Surrogate-model predictions

* film of FeNi3(100) (Pm-3m) on CuInSe2(101) (I-42d): surrogate r2SCAN+rVV10 (remark: this method failed a lab check: work of separation) work per unit area to separate the interface into two free surfaces 2.3 J/m²
* I-42d CuGaSe2(110) on Pnma LaScO3(001): surrogate r2SCAN+rVV10 work per unit area to separate the interface into two free surfaces 1.2 J/m²
* film of TaNi3(010) (Pmmn) on Cu(111) (Fm-3m): surrogate r2SCAN+rVV10 work per unit area to separate the interface into two free surfaces 3.8 J/m²
* P21/m NbSe3(001) on P-4m2 InGaP2(112) [zincblende (110)]: surrogate r2SCAN+rVV10 (remark: this method failed a lab check: work of separation) work per unit area to separate the interface into two free surfaces 0.5 J/m²